Machine-learning estimates, not calculations

1. zinc-blende GaSb (F-43m), Te on Sb's site next to interstitial vanadium (V, which isn't a vacancy): surrogate HSE06 hybrid DFT (remark: shallow levels aren't counted) (+/0) CTL below the CBM 0.13 eV
2. tetragonal rutile SnO2, extra, interstitial Be atom beside a C atom occupying an O site: surrogate HSE06 (remark: shallow levels aren't counted) +1/0 thermodynamic level below the CBM 0.33 eV
3. zinc-blende GaAs (F-43m), Cu replacing a Ga atom next to a Ta atom occupying a Ga site: estimated HSE06 (remark: shallow levels aren't counted) ε(0/-1) measured down from the conduction band edge 0.24 eV
4. bixbyite In2O3 (Ia-3), Mo_In substitution beside substitutional Lu on the In sublattice: ML-estimated HSE06 (remark: shallow levels aren't counted) CBM-referenced depth of ε(+3/+2) 0.97 eV
5. rutile GeO2, Ca on the Ge site paired with Zn in place of one Ge atom: ML-predicted HSE06 (remark: shallow levels aren't counted) -2/-3 thermodynamic level below the CBM 1.75 eV
6. B4 ZnO, complex formed by a substitutional Sb impurity at the Zn site and the vanadium interstitial: ML-HSE06 (remark: shallow levels aren't counted) E_c − ε(6+/5+) 2.16 eV
7. rhombohedral LaAlO3 (R-3c), 1NN complex of B substituting for Al with substitutional Ni on the Al site: ML-predicted HSE06 (remark: shallow levels aren't counted) CBM-referenced depth of ε(+2/+1) 4.78 eV
8. 2H-AlN, missing Al atom beside Li replacing an Al atom: ML-estimated HSE06 (remark: shallow levels aren't counted) ε(-4/-5) measured down from the conduction band edge 1.8 eV
9. 3C-SiC, As substituting for C next to a single Be interstitial: surrogate HSE06 (remark: shallow levels aren't counted) ε(+3/+1) measured down from the conduction band edge 0.76 eV
10. baddeleyite-type HfO2, Si_O-Co_i pair: ML-predicted HSE06 (remark: shallow levels aren't counted) depth of the +7/+6 level below the CBM 4.07 eV
11. sinoite (Si2N2O), vacancy on the Si sublattice and a single Cr interstitial on neighbouring sites: ML-estimated HSE06 (remark: shallow levels aren't counted) transition level below conduction band (+1/0) 5.09 eV
12. zinc-blende ZnSe, S at a site normally held by Se as a nearest neighbour of Hf on the Zn sublattice: estimated HSE06 (remark: shallow levels aren't counted) +1/0 level below the conduction band minimum 0.38 eV
13. cubic BAs, complex of interstitial Na and Cu on the B sublattice at nearest-neighbour separation: ML-predicted HSE06 (remark: shallow levels aren't counted) 0/-1 level below the conduction band minimum 1.21 eV
14. ZnTe (F-43m), Zr replacing a Zn atom next to a Ni_i interstitial: ML-HSE06 (remark: shallow levels aren't counted) +2/0 transition level relative to the CBM (downward) 1.02 eV
15. α-quartz SiO2, complex of a Fe_Si substitution and P on the O site: ML-HSE06 (remark: shallow levels aren't counted) -1/-2 transition level relative to the CBM (downward) 1.92 eV
16. silicon, complex of a C interstitial and a Na_i interstitial: surrogate HSE06 (remark: shallow levels aren't counted) charge transition level (0/-1) below the conduction band minimum 0.05 eV
17. corundum (Al2O3), I on the O sublattice paired with one C atom in an interstitial position at nearest-neighbour distance: surrogate HSE06 (remark: shallow levels aren't counted) transition level below conduction band (0/-1) 3.1 eV
18. Hf0.5Zr0.5O2 in hafnia's polar orthorhombic form, with Hf and Zr in alternate (001) planes, Zn occupying one Zr site with the V_O defect as its nearest neighbour: ML-predicted HSE06 (remark: shallow levels aren't counted) depth of the 0/-2 level below the CBM 1.4 eV
19. HfSiO4 (I41/amd), interstitial F adjacent to Ga occupying one Si site: surrogate HSE06 (remark: shallow levels aren't counted) energy of the 0/-1 transition below the conduction band bottom 5.69 eV
20. bixbyite Y2O3, nearest-neighbour configuration of a single S atom replacing O and the Ca-on-Y substitution: estimated HSE06 (remark: shallow levels aren't counted) transition level below conduction band (+1/-1) 3.54 eV
21. diamond, complex of an I_C substitution and nitrogen substituting for carbon: ML-predicted HSE06 (remark: shallow levels aren't counted) energy of the +2/+1 transition below the conduction band bottom 2.96 eV
22. rutile TiO2 (P42/mnm), nearest-neighbor pair of an extra, interstitial cobalt atom and a Si_O substitution: ML-HSE06 (remark: shallow levels aren't counted) energy of the +3/+1 transition below the conduction band bottom 0.93 eV
23. tetragonal SrTiO3, C_O substitution next to Y on the Ti site: ML-predicted HSE06 (remark: shallow levels aren't counted) E_C − ε(-2/-3) 0.4 eV
24. β-Ga2O3, P on O's site next to interstitial Cr: ML-predicted HSE06 (remark: shallow levels aren't counted) E_C − ε(+2/+1) 2.16 eV